Estimates for ideal, clean interfaces

{"formula": "Cu2CdSnS4(001) (I-42m) on an AgCuS(110) (Cmcm) substrate", "xc": "ML-estimated r²SCAN+rVV10", "ideal work of separation (W_sep) [J/m2]": 0.6}
{"formula": "VB(010) (Cmcm) on a NdSe(100) (Fm-3m) substrate", "xc": "ML-estimated r²SCAN+rVV10", "ideal work of separation (W_sep) [J/m2]": 2.76}
{"formula": "P63/mmc Ru(10-11) on I4/mcm Mo2B(001)", "xc": "ML-estimated r²SCAN+rVV10", "ideal work of separation (W_sep) [J/m2]": 6.14}
{"formula": "Cmcm ZrSi(010) on P42/mnm RuO2(100)", "xc": "ML-estimated r²SCAN+rVV10", "ideal work of separation (W_sep) [J/m2]": 3.4}
{"formula": "W(100) (Im-3m) on a FeNi3(100) (Pm-3m) substrate", "xc": "ML-estimated r²SCAN+rVV10", "ideal work of separation (W_sep) [J/m2]": 5.28}
{"formula": "MnGa(001) (P4/mmm) on a CdCl2(0001) (R-3m) substrate", "xc": "ML-estimated r²SCAN+rVV10", "remark": "this method failed a lab check: work of separation", "ideal work of separation (W_sep) [J/m2]": 0.49}
{"formula": "Ag3Sn(001) (Pmmn) on a KYS2(10-11) (R-3m) substrate", "xc": "ML-estimated r²SCAN+rVV10", "remark": "this method failed a lab check: work of separation", "ideal work of separation (W_sep) [J/m2]": 0.44}
{"formula": "Sr3SiO(100) (Pnma) on a NaCl(110) (Fm-3m) substrate", "xc": "ML-estimated r²SCAN+rVV10", "ideal work of separation (W_sep) [J/m2]": 0.41}
{"formula": "Ir(100) (Fm-3m) on an YCuS2(101) (Pnma) substrate", "xc": "ML-estimated r²SCAN+rVV10", "remark": "this method failed a lab check: work of separation", "ideal work of separation (W_sep) [J/m2]": 2.36}
{"formula": "P-6m2 WN(10-10) on F-43m CdSe(100)", "xc": "ML-estimated r²SCAN+rVV10", "remark": "this method failed a lab check: work of separation", "ideal work of separation (W_sep) [J/m2]": 0.43}
{"formula": "Pm-3m SrMg(110) on Pnnm OsP2(001)", "xc": "ML-estimated r²SCAN+rVV10", "remark": "this method failed a lab check: work of separation", "ideal work of separation (W_sep) [J/m2]": 2.53}
{"formula": "TmAu(110) (Pm-3m) on a LiC(011) (Immm) substrate", "xc": "ML-estimated r²SCAN+rVV10", "remark": "this method failed a lab check: work of separation", "ideal work of separation (W_sep) [J/m2]": 1.03}